Estimates for ideal, clean interfaces

Formula  Theory  Remark  Work of interfacial separation [J m⁻²]
P6/mmm LaCu2(10-11) on R3m BaTiO3(11-20)  ML-estimated r2SCAN+rVV10  this method failed a lab check: work of separation  1.52
Pm-3m NdZn(110) on Im-3m Ir3Ge7(110)  ML-estimated r2SCAN+rVV10  -  2.65
tetragonal Sr2Nb5O9(001) grown on fcc Au(110)  ML-estimated r2SCAN+rVV10  -  1.8
Pnma Ni2Ge(001) on Imm2 SrSi6N8(010)  ML-estimated r2SCAN+rVV10  this method failed a lab check: work of separation  2.68
P63/mmc Ti3Al(0001) on P63/mmc Os(0001)  ML-estimated r2SCAN+rVV10  -  5.64
cubic SrMg(111) grown on α-Pa(101)  ML-estimated r2SCAN+rVV10  -  1.98
Pm-3m ErMg(100) on Pnnm CrB4(101)  ML-estimated r2SCAN+rVV10  -  3.79
orthorhombic Ni3B(011) grown on cubic Nb3Pt(100)  ML-estimated r2SCAN+rVV10  -  4.99
C2/c Nb2O5(100) on R-3m KTbS2(10-14)  ML-estimated r2SCAN+rVV10  -  0.6
trigonal PtSe2(0001) grown on tetragonal TaAs(101)  ML-estimated r2SCAN+rVV10  -  0.92
bcc Ta(111) grown on α-Pa(110)  ML-estimated r2SCAN+rVV10  -  4.25
C15 YPt2(100) grown on cubic AuZn(110)  ML-estimated r2SCAN+rVV10  -  2.9